La6Sb5As (C2/m)
functional: ML-r²SCAN+rVV10
shear elastic modulus: 34.8 GPa

FrLi₃Si₂Ge₂O₁₀ (C2/m, #12)
functional: ML-r²SCAN+rVV10
shear elastic modulus: 32.2 GPa